Calculated results with some random noise added

Q: What does approximate DFT-HSE06 give for the complex formed by zinc on the aluminum site and calcium on the aluminum site in α-Al2O3?
A: The E_bind (energy released on pairing) for neutral defects is 0.45 eV.

Task: estimate the approximate DFT-HSE06 result for Y on Al's site next to interstitial N in wurtzite AlN (P63mc).
Answer: transition level ε(3+/2+) measured from the VBM 0.28 eV